Read every value below as a machine-learned estimate of what the stated method would give, not as a calculation or measurement. Some random noise has been added.

Estimated pair binding energy (positive if bound) for neutral defects for the Nb(B)–C(N) complex in zinc blende boron nitride (ML-HSE06): about 4.7 eV.
For Mo(110) in contact with Sr-terminated SrHfO3(101) across an interface containing a sheet density of 3.0e14 O atoms per cm² (remark: this method failed a lab check: a work of adhesion's change between two substrates), the work of separation after relaxation expected from ML-r2SCAN+rVV10 is 1.0 J m-2.
If you need the interfacial work of separation for TiN(001)/WC-terminated W2C(110) with B impurities at 7.5e14 cm⁻² between film and substrate (remark: this method has passed no lab check, and failed one on pairs that react), ML-r2SCAN+rVV10 gives 2.46 J m-2.
For the Se-N pair (Se_O–N_O) in cubic diindium trioxide, we find the ML-HSE06 E_bind (neutral pair from neutral constituents, positive means attraction) to be about 1.1 eV.
For the Ag3Sb (relaxed from COD 1510041)/Si(111) interface with one P atom in place of a host Si atom (remark: an idealized interface), the ML-r2SCAN interfacial segregation energy (energy at the preferred interface site, taking the semiconductor interior as zero) is -0.85 eV.
ML-r2SCAN | the TiN(001)/Mo-terminated Mo2B(001) boundary decorated with 1.1e15 H atoms per square centimetre (remark: not checked against measurements) | relaxed work of adhesion | about 0.6 J m-2
System: the (As<sub>O</sub>–S<sub>O</sub>) defect complex in HfO<sub>2</sub> (#29); functional: ML-HSE06; pairing energy (> 0 is attractive) for neutral pair from neutral constituents: 1.06 eV.
Note that the ML-HSE06 sequential binding energy (energy with which the preformed neutral cluster holds one further neutral interstitial) for Ti at an interstitial site bound to the dopant-decorated vacancy C3V in diamond cubic Si (Fd-3m) is 4.6 eV.
Here the trap binding energy (last interstitial only, all species neutral, positive if trapped) for a single Ag interstitial trapped by a vacancy decorated with one Se on adjacent substitutional sites in Si is given by ML-HSE06 as 4.16 eV.
Question: For Al(001) on Al-terminated AlB2(0001) with a sheet density of 6.4e14 Ti atoms per cm² trapped beneath the film (remark: not checked against measurements), what is the work of separation (relaxed, with the impurity staying on whichever surface gives the lower energy) in ML-r2SCAN? Answer: 2.8 J m-2.
ML-HSE06 | the V_As-Nb_Ga associate in CuAu-type InGaAs2 (alloy in an ordered configuration) | binding energy (positive if they attract) (between neutral defects) | about 0.8 eV
